* HfMg2Se12Si2 (P3m1), (11-20)-oriented surface: ML-r2SCAN+rVV10 valence band maximum below the vacuum level 5.37 eV